1. rhombohedral SrLaSbTe (space group No. 160), lithium-on-strontium substitution: ML-r2SCAN+rVV10 with HSE06 band edges (remark: further charges may be stable) transition level above valence band (0/-1) 0.01 eV
2. orthorhombic SrCa(CO3)2 (space group No. 26), lithium-on-strontium substitution: ML-DD-RSH-CAM (remark: further charges may be stable) transition level above valence band (0/-1) 2.60 eV
3. monoclinic TiS3 (titanium trisulfide) (space group No. 11), interstitial hydrogen: an ML model of the study of a defect (r2SCAN+rVV10, against HSE06's band edges) (remark: further charges may be stable) defect's formation energy in mid-gap, under the growth that favours it 1.44 eV
4. hexagonal InN(11-20)/rhombohedral Bi2Se3(0001) interface, fit 2: ML-r2SCAN+rVV10 with HSE06 band edges valence offset (film less substrate) 0.10 eV